However they are worded, all statements below give machine-learned estimates of the named method's results, not calculations or measurements. Some random noise has been added.

Entry for a pair of adjacent defects in germanium comprising the Ta_Ge substitutional defect and an interstitial N atom: surrogate HSE06 neutral-state binding energy = 3.0 eV.
Using surrogate HSE06, we find that the defect binding energy (pair and separate parts all uncharged, positive means bound) for the first-neighbour pair formed by interstitial Na and the Ti_i defect in Si is 1.2 eV.
Surrogate r2SCAN predicts the interface segregation energy (referenced to the dopant inside the semiconductor, negative if the best interface site attracts it) for a single Ni interstitial at the interface of Si(110) with an overlayer of LaGe (remark: an idealized interface) to be about -1.79 eV.
For a system consisting of an interface holding an amount of H equivalent to 0.18 ML between Rh(111) and X1 oxyorthosilicate-type La2SiO5(100) (remark: this method failed a lab check: a work of adhesion's change between two substrates), the surrogate r2SCAN+rVV10 interfacial work of separation (both surfaces relaxed, impurity retained by the one that binds it more strongly) is about 0.9 J/m².
Q: What is the surrogate r2SCAN energy of segregation (dopant at the optimal interface site minus dopant in the semiconductor) for Bi substituting for Si at the buried interface of HfH2-covered Si(111) (remark: an idealized interface)? A: -1.09 eV.
Surrogate r2SCAN energy of segregation (dopant at the optimal interface site minus dopant in the semiconductor) for one Se atom in place of a host Si atom where TiSe meets Si(001) (remark: an idealized interface): -2.3 eV.
With the surrogate HSE06 functional, the interstitial-to-cluster binding energy for the Ag_i defect attached to a dopant-vacancy complex of composition Be3V in Si (Fd-3m) (remark: all defects neutral) works out to about 3.7 eV.
